Machine-learning estimates, not calculations

formula; symmetry; system; functional; result
monoclinic HfO2; P21/c; nearest-neighbour configuration of one Fe atom in place of a host Hf atom and one K atom in an interstitial position; surrogate HSE06; fixed-charge binding energy (q = +1) 0.45 eV
SiC; P63mc; N migration by the interstitial mechanism, 4H, charge -2; ML-r2SCAN; hopping barrier for long-range diffusion 2.26 eV
alpha-Al2O3; R-3c; nearest-neighbour configuration of the Sr_Al substitutional defect and a single Mn interstitial; ML-estimated HSE06; binding energy (positive if they attract) (between neutral defects) 5.03 eV